Surrogate-model predictions

rhombohedral RbErO₂(101̄4)/tetragonal SrWO₄(112) interface | ML-estimated r2SCAN+rVV10 | separation work 0.9 J/m²
Sc(0001) on top of TiAl-ended Ti₃AlN(001) | ML-estimated r2SCAN+rVV10 (remark: this method has passed no lab check, and failed one on pairs that react) | ideal work of separation (W_sep) 3 J/m²
cubic Nb₃Al₂C(100)/cubic BaTe(100) interface | ML-estimated r2SCAN+rVV10 (remark: this method failed a lab check: work of separation) | separation work 1.4 J/m²
hexagonal Cr₂AlC(0001)/pyrite-type PdAs₂(100) interface | ML-estimated r2SCAN+rVV10 | separation work 3.5 J/m²
Pm-3m PrB6(111) on R-3m SmSI(0001) | ML-estimated r2SCAN+rVV10 (remark: this method failed a lab check: work of separation) | separation work 0.3 J/m²
Cmcm HfGe2(021) on Aem2 Ta3S2(010) | ML-estimated r2SCAN+rVV10 | separation work 0.5 J/m²
hexagonal Be(0001)/trigonal Ta₂C(101̄0) interface | ML-estimated r2SCAN+rVV10 | separation work 4.5 J/m²
Pm-3m BaZrO3(100) on I4/mcm KN3(001) | ML-estimated r2SCAN+rVV10 | separation work 0.7 J/m²
rhombohedral PdCoO₂(0001)/cubic Laves phase ZrW₂(111) interface | ML-estimated r2SCAN+rVV10 | separation work 6.3 J/m²
Cmcm TiSi2(010) on P6/mmm ZrB2(11-20) | ML-estimated r2SCAN+rVV10 | separation work 3.8 J/m²
cubic LaSe(100)/α-W(100) interface | ML-estimated r2SCAN+rVV10 | separation work 2.3 J/m²
tetragonal SrS₂(112)/orthorhombic Sr₃Sn₂O₇(100) interface | ML-estimated r2SCAN+rVV10 | separation work 0.8 J/m²
cubic Si(100)/orthorhombic YCuS₂(101) interface | ML-estimated r2SCAN+rVV10 | separation work 1.5 J/m²
cubic LaH₂(110)/cubic ZnGa₂O₄(110) interface | ML-estimated r2SCAN+rVV10 (remark: this method failed a lab check: work of separation) | separation work 2.9 J/m²
B20 PdGa(110)/orthorhombic ZrGe₂(010) interface | ML-estimated r2SCAN+rVV10 | separation work 2.6 J/m²
rock-salt PaAs(100)/monoclinic CuAl(112̄) interface | ML-estimated r2SCAN+rVV10 | separation work 1.9 J/m²
B2 TiRe(110)/monoclinic Pd₅B₂(201) interface | ML-estimated r2SCAN+rVV10 | separation work 4.5 J/m²
tetragonal CoSn₂(101)/tetragonal CuInSe₂(101) interface | ML-estimated r2SCAN+rVV10 (remark: this method failed a lab check: work of separation) | separation work 0.8 J/m²
trigonal GaPO₄(0001)/rhombohedral Y₆WO₁₂(101̄1) interface | ML-estimated r2SCAN+rVV10 | separation work 2.7 J/m²
monoclinic ScTaO₄(110)/chalcopyrite CuBS₂(101) interface | ML-estimated r2SCAN+rVV10 | separation work 0.8 J/m²
hcp Lu(101̄0)/orthorhombic ZnGeN₂(010) interface | ML-estimated r2SCAN+rVV10 (remark: this method failed a lab check: work of separation) | separation work 3.5 J/m²
rhombohedral Cs₂O(101̄4)/rock-salt MgO(100) interface | ML-estimated r2SCAN+rVV10 | separation work 0.6 J/m²
Rh(001) on top of NaCl(110) | ML-estimated r2SCAN+rVV10 (remark: this method failed a lab check: a work of adhesion's change between two substrates) | ideal work of separation (W_sep) 0.8 J/m²
rhombohedral PtTe(0001)/trigonal Pr₂O₂Se(0001) interface | ML-estimated r2SCAN+rVV10 (remark: this method failed a lab check: work of separation) | separation work 0.8 J/m²